Q: What does ML-HSE06 with spin–orbit coupling give for the In₀.₃₇₅Ga₀.₆₂₅As₀.₅₆₂₅P₀.₄₃₇₅/In₀.₁₈₇₅Al₀.₁₈₇₅Ga₀.₆₂₅As heterojunction grown on In₀.₂₅Ga₀.₇₅As(001) (remark: this method failed a lab check)?
A: The valence band lineup (first layer measured from the second layer) is -0.06 eV.

Q: What does ML-HSE06 with spin–orbit coupling give for the GaAs/In₀.₅₆₂₅Al₀.₄₃₇₅As₀.₅₆₂₅P₀.₄₃₇₅ heterojunction grown on GaSb(001) (remark: this method failed a lab check)?
A: The valence band lineup (first layer measured from the second layer) is 0.50 eV.

Task: estimate the ML-HSE06 with spin–orbit coupling result for the In₀.₅Al₀.₃₁₂₅Ga₀.₁₈₇₅As/Al₀.₃₁₂₅Ga₀.₆₈₇₅As₀.₉₃₇₅Sb₀.₀₆₂₅ heterojunction grown on GaAs(001) (remark: this method failed a lab check).
Answer: valence band lineup (first layer measured from the second layer) 0.04 eV

Q: What does ML-HSE06 with spin–orbit coupling give for the Ga₀.₀₆₂₅Al₀.₉₃₇₅Sb/In₀.₂₅Al₀.₆₂₅Ga₀.₁₂₅As heterojunction grown on In₀.₇₅Al₀.₂₅As(001) (remark: this method failed a lab check)?
A: The valence band lineup (first layer measured from the second layer) is 0.55 eV.

Task: estimate the ML-HSE06 with spin–orbit coupling result for GaAs0.875Sb0.125/In0.125Al0.875As on GaAs0.375Sb0.625(001) (remark: this method failed a lab check).
Answer: valence band lineup (first layer measured from the second layer) 0.60 eV

Task: estimate the ML-HSE06 with spin–orbit coupling result for the InP₀.₈₇₅As₀.₁₂₅/AlSb₀.₉₃₇₅As₀.₀₆₂₅ heterojunction grown on InP(001) (remark: this method failed a lab check).
Answer: valence band lineup (first layer measured from the second layer) -0.78 eV

Q: What does ML-HSE06 with spin–orbit coupling give for the Ga₀.₉₃₇₅Al₀.₀₆₂₅N/Ga₀.₆₂₅In₀.₃₇₅N heterojunction grown on GaN(101̄0) (remark: this method failed a lab check)?
A: The valence band lineup (first layer measured from the second layer) is -0.39 eV.

Q: What does ML-HSE06 with spin–orbit coupling give for the Ge₀.₉₃₇₅Si₀.₀₆₂₅/Ge₀.₆₅₆₂₅Si₀.₃₄₃₇₅ heterojunction grown on Si₀.₂₁₈₇₅Ge₀.₇₈₁₂₅(001) (remark: this method failed a lab check)?
A: The valence band lineup (first layer measured from the second layer) is 0.24 eV.

Task: estimate the ML-HSE06 with spin–orbit coupling result for the Cd₀.₆₂₅Zn₀.₃₇₅Se/In₀.₃₁₂₅Al₀.₃₇₅Ga₀.₃₁₂₅As heterojunction grown on In₀.₈₇₅Al₀.₁₂₅P(001) (remark: this method failed a lab check).
Answer: valence band lineup (first layer measured from the second layer) -0.64 eV

Q: What does ML-HSE06 with spin–orbit coupling give for the Hg₀.₂₅Zn₀.₇₅S₀.₅₆₂₅Se₀.₄₃₇₅/Al₀.₉₃₇₅In₀.₀₆₂₅P heterojunction grown on Si₀.₂₅Ge₀.₇₅(001) (remark: this method failed a lab check)?
A: The valence band lineup (first layer measured from the second layer) is -0.14 eV.

Task: estimate the ML-HSE06 with spin–orbit coupling result for Ge/GaAs0.8125P0.1875 on Al0.3125Ga0.6875P(110) (remark: this method failed a lab check).
Answer: valence band lineup (first layer measured from the second layer) 0.74 eV

Task: estimate the ML-HSE06 with spin–orbit coupling result for the In₀.₆₈₇₅Al₀.₀₆₂₅Ga₀.₂₅As/GaSb heterojunction grown on InP(001) (remark: this method failed a lab check).
Answer: valence band lineup (first layer measured from the second layer) -0.82 eV

Q: What does ML-HSE06 with spin–orbit coupling give for the CdSe/Hg₀.₁₈₇₅Zn₀.₁₂₅Cd₀.₆₈₇₅Se heterojunction grown on InP(001) (remark: this method failed a lab check)?
A: The valence band lineup (first layer measured from the second layer) is -0.10 eV.

Q: What does ML-HSE06 with spin–orbit coupling give for In0.25Ga0.75As0.125Sb0.875/Al0.75Ga0.25As on InP(001) (remark: this method failed a lab check)?
A: The valence band lineup (first layer measured from the second layer) is 1.13 eV.

Q: What does ML-HSE06 with spin–orbit coupling give for the GaSb₀.₉₃₇₅As₀.₀₆₂₅/Al₀.₁₈₇₅Ga₀.₈₁₂₅P₀.₀₆₂₅Sb₀.₉₃₇₅ heterojunction grown on InP(001) (remark: this method failed a lab check)?
A: The valence band lineup (first layer measured from the second layer) is 0.11 eV.

Task: estimate the ML-HSE06 with spin–orbit coupling result for the Cd₀.₅Mg₀.₅Se₀.₇₅Te₀.₂₅/ZnTe heterojunction grown on GaSb(001) (remark: this method failed a lab check).
Answer: valence band lineup (first layer measured from the second layer) -0.82 eV

Task: estimate the ML-HSE06 with spin–orbit coupling result for In0.25Ga0.75N/In0.0625Al0.3125Ga0.625N on Cd0.24Zn0.76O(10−10) (remark: this method failed a lab check).
Answer: valence band lineup (first layer measured from the second layer) 0.18 eV

Q: What does ML-HSE06 with spin–orbit coupling give for In0.3125Ga0.6875P/Al0.625Ga0.375P on GaAs(001) (remark: this method failed a lab check)?
A: The valence band lineup (first layer measured from the second layer) is 0.25 eV.

Q: What does ML-HSE06 with spin–orbit coupling give for the Sn₀.₀₉₃₇₅Ge₀.₉₀₆₂₅/Ge₀.₃₄₃₇₅Si₀.₆₅₆₂₅ heterojunction grown on Si₀.₅Ge₀.₅(110) (remark: this method failed a lab check)?
A: The valence band lineup (first layer measured from the second layer) is 0.85 eV.

Q: What does ML-HSE06 with spin–orbit coupling give for the Ga₀.₂₅Al₀.₇₅As/GaAs₀.₀₆₂₅P₀.₄₃₇₅Sb₀.₅ heterojunction grown on GaAs(001) (remark: this method failed a lab check)?
A: The valence band lineup (first layer measured from the second layer) is -0.89 eV.

Q: What does ML-HSE06 with spin–orbit coupling give for the Ga₀.₅Al₀.₅N/Al₀.₉₃₇₅In₀.₀₆₂₅N heterojunction grown on Al₀.₅₆₂₅Ga₀.₄₃₇₅N(0001) (remark: this method failed a lab check)?
A: The valence band lineup (first layer measured from the second layer) is 0.24 eV.

Q: What does ML-HSE06 with spin–orbit coupling give for the Al₀.₅Ga₀.₅As₀.₄₃₇₅Sb₀.₅₆₂₅/In₀.₃₁₂₅Al₀.₁₂₅Ga₀.₅₆₂₅As₀.₂₅Sb₀.₇₅ heterojunction grown on In₀.₆₂₅Ga₀.₃₇₅As(001) (remark: this method failed a lab check)?
A: The valence band lineup (first layer measured from the second layer) is -0.46 eV.

Q: What does ML-HSE06 with spin–orbit coupling give for InAs/GaAs0.8125Sb0.1875 on AlP(110) (remark: this method failed a lab check)?
A: The valence band lineup (first layer measured from the second layer) is 0.10 eV.

Task: estimate the ML-HSE06 with spin–orbit coupling result for In0.3125Ga0.6875As0.75Sb0.25/AlAs0.4375Sb0.5625 on GaSb(001) (remark: this method failed a lab check).
Answer: valence band lineup (first layer measured from the second layer) 0.34 eV